Surrogate-model predictions

formula	space group	case	theory	binding energy (positive if they attract) (F_Si(+1) + v_C(0) → F_Si–v_C(+1)) [eV]
3C-SiC	F-43m	F on Si's site next to a vacancy of C	ML-hybrid DFT (HSE06)	3.6